ML-RPBE predicts that a (001)-oriented surface of Cu₄FeO₄ (#121) has an adsorption energy of CO by RPBE of -0.8 eV.

ML-r2SCAN gives a (0001)-oriented surface of Ti₃Nb₂Al₃CoOs (#187) an adsorption energy of H by r2SCAN of -1.1 eV.

ML-RPBE gives a (0001)-oriented surface of LiRh₂Te₄ (#166) an adsorption energy of H by RPBE of 0.3 eV.

an ML model of the study of adsorption in HSE06+D4 (starting from r²SCAN's structures) predicts that a (131)-oriented surface of RhFe₃Ga₂ (#36) has an adsorption energy of CO by HSE06+D4 of -2.0 eV.

ML-RPBE gives a (111)-oriented surface of Nd₁₀Se₁₉ (#86) an adsorption energy of CH3 by RPBE of 0.9 eV.

ML-RPBE predicts that the (112) surface of Hf2AgB2 (Immm) has an adsorption energy of O by RPBE of -2.3 eV.

an ML model of the study of adsorption in HSE06 (starting from r²SCAN's structures) predicts that a (0001)-oriented surface of SrNi₄O₈ (#166) has an adsorption energy of H by HSE06 of -1.0 eV.

ML-RPBE gives the (100) surface of Mg3CrPd3Pt3 (P4/nmm) an adsorption energy of C by RPBE of 2.4 eV.

an ML model of the study of adsorption in HSE06+D4 (starting from r²SCAN's structures) gives a (001)-oriented surface of Y₂O₂Al (#71) an adsorption energy of H by HSE06+D4 of -0.9 eV.

ML-RPBE gives a (010)-oriented surface of Zn₂NiC₄ (#72) an adsorption energy of C by RPBE of 4.1 eV.

an ML model of the study of adsorption in HSE06 (starting from r²SCAN's structures) gives a (001)-oriented surface of Pt₂GePS₂ (#4) an adsorption energy of S by HSE06 of 0.5 eV.

ML-r2SCAN gives the (21-31) surface of Y4AlZnInAu (R-3m) an adsorption energy of CO by r2SCAN of -1.9 eV.